# Predictions of a model fitted to DFT

When C diffusion via vacancies in Li2C2 (Immm, #71) (path: the easiest) is calculated with ML-r2SCAN on a learned potential's paths, the migration barrier is 0.87 eV.
We ran ML-r2SCAN+rVV10 on IrCuRb9S6F9 (P63/m, #176) and found that its predicted band gap Eg is 0.96 eV.